Surrogate-model predictions

A defect pair of a Ti-on-Ge substitution and an As-on-Ge substitution in rutile germanium(IV) oxide (space group P42/mnm) was studied in ML-estimated hybrid DFT (HSE06), where its pairing energy (energy released on pairing) for EF at midgap equals 0.08 eV.
Within estimated hybrid DFT (HSE06), a defect pair of a W-on-Zr substitution and a Ca-on-Zr substitution in monoclinic zirconium(IV) oxide is found to have a pairing energy (energy released on pairing) for Ca_Zr^{2-} + W_Zr^{2+} → (Ca_Zr–W_Zr)^{0} of 1.1 eV.
Within ML-hybrid DFT (HSE06), F on N's site next to W on Ga's site in wurtzite GaN (space group P63mc) is found to have a pairing energy (energy released on pairing) for F_N^{2+} + W_Ga^{2+} → (F_N–W_Ga)^{4+} of -1.8 eV.
A defect pair of an interstitial O atom and a substitutional Sc atom in diamond cubic elemental silicon was studied in ML-hybrid DFT (HSE06), where its pairing energy (energy released on pairing) for neutral pair from neutral constituents equals 0.7 eV.